Q: What does ML-r²SCAN+rVV10 give for a film of HfW<sub>2</sub>(110) on SnTe(110) (remark: this method failed a lab check)?
A: The work per unit area to separate the interface into two free surfaces is 2.90 J/m^2.

Q: What does ML-r²SCAN+rVV10 give for a film of NiS(10-11) on Ba<sub>4</sub>As<sub>2</sub>O(001) (remark: this method failed a lab check)?
A: The work per unit area to separate the interface into two free surfaces is 1.18 J/m^2.

Q: What does ML-r²SCAN+rVV10 give for a film of Os(0001) on MgPd(111), fit 2 (remark: this method failed a lab check)?
A: The work per unit area to separate the interface into two free surfaces is 3.39 J/m^2.

Task: estimate the ML-r²SCAN+rVV10 result for a film of TaSi<sub>2</sub>(10-10) on HfRu(110) (remark: this method failed a lab check).
Answer: work per unit area to separate the interface into two free surfaces 4.22 J/m^2

Q: What does ML-r²SCAN+rVV10 give for a film of YAg(110) on AlTi<sub>4</sub>N<sub>3</sub>(0001) (remark: this method failed a lab check)?
A: The work per unit area to separate the interface into two free surfaces is 3.17 J/m^2.

Task: estimate the ML-r²SCAN+rVV10 result for a film of Zr(0001) on BaH<sub>2</sub>(100) (remark: this method failed a lab check).
Answer: work per unit area to separate the interface into two free surfaces 1.81 J/m^2

Task: estimate the ML-r²SCAN+rVV10 result for a film of CoSi<sub>2</sub>(110) on PbSe(110) (remark: this method failed a lab check).
Answer: work per unit area to separate the interface into two free surfaces 1.16 J/m^2

Task: estimate the ML-r²SCAN+rVV10 result for a film of ZnAs(010) on Ca<sub>3</sub>AsN(100) (remark: this method failed a lab check).
Answer: work per unit area to separate the interface into two free surfaces 1.26 J/m^2

Task: estimate the ML-r²SCAN+rVV10 result for a film of α-W(110) on Ca<sub>2</sub>Ge(100) (remark: this method failed a lab check).
Answer: work per unit area to separate the interface into two free surfaces 1.86 J/m^2

Q: What does ML-r²SCAN+rVV10 give for R-3m Al4C3(0001) on P-4m2 InGaP2(001) [zincblende (100)] (remark: this method failed a lab check)?
A: The work per unit area to separate the interface into two free surfaces is 0.93 J/m^2.

Q: What does ML-r²SCAN+rVV10 give for a film of CaMg<sub>2</sub>As<sub>2</sub>(0001) on ScAlN<sub>2</sub>(110) [wurtzite (10-10)], fit 2 (remark: this method failed a lab check)?
A: The work per unit area to separate the interface into two free surfaces is 1.38 J/m^2.

Q: What does ML-r²SCAN+rVV10 give for a film of Nb<sub>5</sub>N<sub>6</sub>(10-10) on hexagonal CdS(10-10) (remark: this method failed a lab check)?
A: The work per unit area to separate the interface into two free surfaces is 1.82 J/m^2.